These notes report only estimates from a machine-learned model of what the named methods would give, not calculations or measurements. Some random noise has been added.

For a vacancy whose nearest neighbours include one Ga and one Mg in Ge (Fd-3m) (remark: all defects neutral), the surrogate HSE06 total vacancy-dopant binding energy is about 2.5 eV.
The table lists the surrogate HSE06 neutral-state binding energy for one Zn atom in an interstitial position paired with the Mn_i defect at nearest-neighbour distance in HfZrO4 as 0.5 eV.
Our surrogate HSE06 estimate of the neutral-state binding energy for a single Ta atom replacing Mo adjacent to F substituting for S in MoS2 (P63/mmc) is 1.6 eV.
Estimated minimum segregation energy (interface minus semiconductor interior, at the most favourable site) for the ErGa2/SiGe(001) interface with Al substituting for Si (remark: an idealized interface) (surrogate r2SCAN): -1.2 eV.
Going by surrogate r2SCAN, the interface segregation energy for As on the Ge sublattice at the Ge(111) face beneath a layer of Ti2Pd (relaxed from COD 1522585) (remark: an idealized interface) should be -1.54 eV.
Checked the surrogate r2SCAN relaxed work of separation for the Al3Sc(111)-on-B-ended VB2(0001) (aluminium diboride structure) interface carrying a sheet density of 1.0e15 N atoms per cm² (remark: not checked against measurements) and got 0.5 J/m2.
The value we adopt for the surrogate HSE06 defect-defect binding energy of the nearest-neighbour configuration of Mg on the Ge sublattice and the Na-on-Ge substitution in SiGe (F-43m) (remark: all defects neutral) is 1.47 eV.
The surrogate HSE06 binding energy (separated minus paired, all defects neutral) for the B_Ga substitutional defect and substitutional Se on the As site in adjacent positions in the InGaAs2 lattice is about 0.22 eV.
Based on surrogate HSE06, the interstitial binding energy (relative to the existing neutral cluster and a distant neutral interstitial, positive if bound) for one Ru atom in an interstitial position attached to the SbV complex in silicon is estimated at about 3.96 eV.
Evaluating the neutral-state binding energy for an extra Li atom between lattice sites paired with Bi at a site normally held by S at nearest-neighbour distance in bulk 2H-MoS2 with surrogate HSE06 gives about 1.30 eV.
For the separation energy per unit area (after relaxation, impurity kept on the side that minimizes the energy) for an overlayer of Pt(111) on rhombohedral oxyfluoride-type YOF(0001) with an amount of F equivalent to 2/3 ML at the buried interface (remark: this method failed a lab check: a work of adhesion's change between two substrates), the surrogate r2SCAN+rVV10 value is about 0.9 J/m².
